Machine-learning estimates, not calculations

Within ML-predicted r²SCAN+rVV10, the PtP2(100) (Pa-3)/SnF4(001) (I4/mmm) interface is found to have a work of separation of 0.46 J/m². the SrPd2(100) (Fd-3m)/Na(100) (Im-3m) interface was studied in ML-predicted r²SCAN+rVV10, where its work of separation equals 1.2 J/m². Within ML-predicted r²SCAN+rVV10, the InTe(100) (Fm-3m)/SrBi2O4(100) (C2/m) interface (remark: this method failed a lab check: work of separation) is found to have a work of separation of 0.32 J/m². Within ML-predicted r²SCAN+rVV10, the ZnGa2Te4(100) (I-4)/LiAlSi(100) (F-43m) interface is found to have a work of separation of 1.94 J/m². Within ML-predicted r²SCAN+rVV10, the Cu(110) (Fm-3m)/KAs(001) (P212121) interface (remark: this method failed a lab check: work of separation) is found to have a work of separation of 0.92 J/m². Pm-3m HfRu(110) on Fd-3m MgAl2O4(110) was studied in ML-predicted r²SCAN+rVV10 (remark: this method failed a lab check: work of separation), where its work of separation equals 2 J/m². Pm-3m LaPb3(110) on P-6m2 NbN(10-12) was studied in ML-predicted r²SCAN+rVV10, where its work of separation equals 2.36 J/m². Co(0001) in contact with SnO2(101) was studied in ML-predicted r²SCAN+rVV10 (remark: this method failed a lab check: a work of adhesion's change between two substrates), where its work of separation equals 2.33 J/m².